Estimates, from a fitted model

For each compound: ML-estimated refractive index; ML-estimated volume per atom [Å³]; ML-estimated bandgap [eV]; ML-estimated ΔH_f [eV/atom]
SrCaB5H2BrO10 = 1.7, 10.70, 6.36, -2.60
Rb2AgScF6 = 1.5, 16.99, 5.61, -3.16
Cd2Sn0.75Ge0.25O4 (#148) = 2.1, 12.74, 2.96, -1.62
BiSCl0.91I0.09 = 2.9, 25.9, 1.83, -0.67
Na2ZrSnO5 = 1.8, 13.00, 4.41, -2.60
Rb2Re3H3C3S4O6 (#14) = 2.0, 17.37, 2.76, -0.98
Nd3Fe5Si2O16 = 2.1, 11.66, 2.34, -2.69
Pb2CS2O3 = 2.4, 18.27, 2.76, -0.99